Neural-network predictions (not first-principles results).

Crystal, Symmetry, Case, Functional, Remark, Result
Sr4Sm3CdCuOs, P6/mmm, -, "ML-r²SCAN, from the Fermi surface", -, mean plasma frequency 2.11 eV
tetragonal RbN3 (001) covered by B1 KF (100), -, -, ML-r²SCAN+rVV10, this method failed a lab check, work of separation 0.25 J/m²
SnZrO4, P-1, interstitial O, ML-DFT-HSE06, further charges may be stable, transition level above valence band (+1/0) 1.13 eV
Ti2NbTe6, C2/m, -, ML-DFT-HSE06, -, predicted band gap 0.00 eV
VSbH13C14O2, Pm, -, ML-r²SCAN+rVV10, -, mean electron effective mass 6.2 m_e
dipotassium tetraiodozincate, Pnma, -, ML-r²SCAN+rVV10, -, mean electron effective mass 0.50 m_e
Ho2CuGa4O10, P2_1/c, -, ML-DFT-r2SCAN, -, mean electron effective mass 14.6 m_e
"amorphous Se-Te-Zr (39 at.% Te and 7 at.% Zr, balance Se)", -, -, ML-r²SCAN+rVV10, a learned potential made the glass, density 5.03 g/cm³